Learned estimates of DFT results for materials that may not exist:

ML-r²SCAN+D3 gives a-Ga-As-Si (30 at.% As and 16 at.% Si, balance Ga) (remark: a learned potential made the glass) a predicted band gap excluding tail states of 1.67 eV. ML-DFT-r2SCAN predicts that a-La-Si-O (cation ratio La:Si = 55:45) (remark: a learned potential made the glass) has a predicted Eg including tail states of 4.49 eV. ML-DFT-HSE06 gives a-Se-Ge-As-Te (26 at.% Ge, 16 at.% As and 10 at.% Te, balance Se) (remark: a learned potential made the glass) a predicted band gap excluding tail states of 1.90 eV. ML-DFT-r2SCAN predicts that a-Al-La-Si-O (cation ratio Al:La:Si = 81:17:2) (remark: a learned potential made the glass) has a predicted Eg including tail states of 4.14 eV. ML-DFT-r2SCAN gives a-La-Ti-Si-O (cation ratio La:Ti:Si = 63:19:18) (remark: a learned potential made the glass) a predicted Eg including tail states of 3.77 eV. ML-DFT-r2SCAN gives a-Si-Y-Ta-O (cation ratio Si:Y:Ta = 80:14:6) (remark: a learned potential made the glass) a predicted Eg including tail states of 4.49 eV. ML-DFT-r2SCAN predicts that amorphous Y33Ta31Si23Pd13 oxide (remark: a learned potential made the glass) has a predicted Eg including tail states of 3.33 eV. ML-r²SCAN+D3 gives a-Se-As-Si (17 at.% As and 15 at.% Si, balance Se) (remark: a learned potential made the glass) a predicted band gap excluding tail states of 1.87 eV. ML-DFT-HSE06 predicts that a-Si-Ti-Sr-O (cation ratio Si:Ti:Sr = 84:13:3) (remark: a learned potential made the glass) has a predicted Eg including tail states of 4.92 eV. ML-DFT-HSE06 predicts that amorphous As46Se46Te8 (remark: a learned potential made the glass) has a predicted band gap excluding tail states of 1.98 eV. ML-DFT-r2SCAN predicts that amorphous Sb89Sc11 oxide (remark: a learned potential made the glass) has a predicted Eg including tail states of 2.47 eV. ML-DFT-HSE06 predicts that a-Ga-Se-Te (32 at.% Se and 17 at.% Te, balance Ga) (remark: a learned potential made the glass) has a predicted band gap excluding tail states of 2.14 eV.